Rough figures, taken from calculations and perturbed at random

[approximate r2SCAN] hexagonal boron nitride in P6_3/mmc, interstitial tantalum (Ta_i) diffusion, charge state +2, unpaired electrons: 3: migration barrier (within the (0 0 1) plane) = 1.15 eV